# Properties predicted by machine learning (not first-principles results)

- Zr3Ag2Al in P4/mmm, (001) surface: ML-RPBE S adsorption energy (RPBE) -3.19 eV
- cobalt ruthenium zinc carbide Co2RuZnC in P4/mmm, No. 123, (201) facet: ML-DFT (r2SCAN) r²SCAN adsorption energy of OOH 2.88 eV
- La8Zn6Ga10Ni5Ir5 (001) in P1, No. 1: ML-BEEF-vdW, on RPBE's structures adsorption energy ΔE_H calculated with the BEEF-vdW functional -0.44 eV
- lanthanum molybdenum oxide LaMo2O6 in C2/m, No. 12, (112) facet: an ML model of the study of adsorption in HSE06+D4 (starting from r2SCAN's structures) adsorption energy E_ads of CO calculated using HSE06 with the D4 dispersion correction -0.79 eV